# A fitted model's guesses for real and hypothetical materials (not first-principles results)

We ran ML-r2SCAN shifted to the HSE06 gap on Na$_{4}$LiReO$_{6}$ (space group C2/m) and found that its refractive index at long wavelengths is 2.03.
We ran ML-r2SCAN shifted to the HSE06 gap on Sr$_{10}$SiC$_{3}$O$_{16}$F$_{4}$ (space group Pm) and found that its refractive index at long wavelengths is 1.65.
We ran ML-r2SCAN+rVV10 shifted to the HSE06 gap on Si$_{5}$H$_{6}$BrClN$_{4}$ (space group R3) and found that its refractive index at long wavelengths is 1.77.
We ran ML-r2SCAN shifted to the HSE06 gap on NaMnP (space group P4/nmm) and found that its refractive index at long wavelengths is 2.84.
When Nb6V3O11 (space group C2/m) is calculated with ML-r2SCAN+U shifted to the HSE06 gap, the refractive index at long wavelengths is 3.12.
When KBaBr$_{3}$ (space group Pnma) is calculated with ML-r2SCAN+rVV10 shifted to the HSE06 gap, the refractive index at long wavelengths is 1.70.
When Cs$_{2}$Cr$_{2}$O$_{7}$ (space group C2/c) is calculated with ML-r2SCAN shifted to the HSE06 gap, the refractive index at long wavelengths is 1.86.
When RbNpSbO6 (space group Imma) is calculated with ML-r2SCAN shifted to the HSE06 gap, the refractive index at long wavelengths is 1.95.
We ran ML-r2SCAN shifted to the HSE06 gap on LaAg$_{2}$GaS$_{4}$ (space group I222) and found that its refractive index at long wavelengths is 2.60.
When CsKSeO$_{3}$ (space group P$\bar{3}$m1) is calculated with ML-r2SCAN shifted to the HSE06 gap, the refractive index at long wavelengths is 1.67.
We ran ML-r2SCAN+U shifted to the HSE06 gap on Mn$_{2}$SbO$_{5}$ (space group C2/c) and found that its refractive index at long wavelengths is 2.17.
When RbTa(AsO$_{4}$)$_{2}$ (space group C2/m) is calculated with ML-r2SCAN shifted to the HSE06 gap, the refractive index at long wavelengths is 1.71.
When LiBaPuO$_{3}$ (space group Cmcm) is calculated with ML-r2SCAN shifted to the HSE06 gap, the refractive index at long wavelengths is 2.13.
We ran ML-r2SCAN+rVV10 shifted to the HSE06 gap on GeAsP (space group C2) and found that its refractive index at long wavelengths is 3.41.
We ran ML-r2SCAN+rVV10 shifted to the HSE06 gap on cesium yttrium uranium telluride (Cs3Y2UTe6) (space group C2/m) and found that its refractive index at long wavelengths is 2.45.
When RbAgLa$_{2}$O$_{4}$ (space group Cmcm) is calculated with ML-r2SCAN shifted to the HSE06 gap, the refractive index at long wavelengths is 1.99.